Estimates, from a fitted model

Columns: ML-estimated volume modulus [GPa]; ML-estimated mean atomic volume [Å³]; ML-estimated point of fusion [K]; ML-estimated highest zone-centre phonon frequency [THz]; ML-estimated room-temperature thermal conductivity [W/(m K)]
ZnAlSiO$_5$Li is 126 10.20 1700 30.8 4.43
LaGaTaO$_{0.9}$F$_{0.1}$ is 119 18.50 1900 14.7 5.3
ZnMnAsF is 64 16.25 1200 9.10 3.74
Si7Fe3 is 165 12.57 1600 15.2 12.2
Zn$_{0.96}$Cd$_{0.04}$SiP$_2$ is 95 19.11 1600 14.9 16.8
RuNiMnNa$_2$O$_5$ is 113 10.94 1400 18.7 3.30
Al$_2$Sm$_2$BaO$_7$ is 157 12.22 2000 21.9 3.16
HfCaCl$_6$ is 15.6 28.8 960 10.4 1.60
Cs5Sb3Se7 is 13.2 39.0 840 6.73 0.55
Au$_5$Er$_2$Sr is 88 21.5 1600 4.91 20.8
Re$_2$Ca$_2$O$_7$ (C2, #5) is 163 12.03 1700 22.3 3.76
Cu$_3$P$_{11}$ is 76 17.82 1000 15.3 6.1
HgS$_{0.42}$Se$_{0.58}$ (F-43m, #216) is 58 26.7 1100 7.03 0.96
As0.2P0.8 is 29.9 20.0 890 14.2 11.0
Zn$_2$TeO$_4$ is 56 14.20 1200 22.5 1.52
Ce4Y2WS12 is 72 22.3 1800 11.2 0.91
Sn0.7Pb0.3 is 46.1 29.3 470 3.74 24.3
Ge0.92Si0.08C1.017B0.015 is 184 12.14 1800 27.1 88
CaZn3IF7 is 55 15.91 1100 17.4 1.41
SnAlSmH$_{10}$ is 26.5 11.40 620 58.4 2.14
LuSeF7 is 24.2 14.98 630 20.9 1.14
In3N is 58 20.6 750 11.1 11.4
Hf$_2$N is 192 15.35 2900 15.4 24.9
CsTbH$_2$SC$_2$O$_9$ is 33.8 13.55 890 70.1 1.24